tetragonal YScO in #129, (101) face by ML-r²SCAN -> work function 3.01 eV
cubic indium (In) in #213, (520) face by ML-r²SCAN+rVV10 -> work function 4.01 eV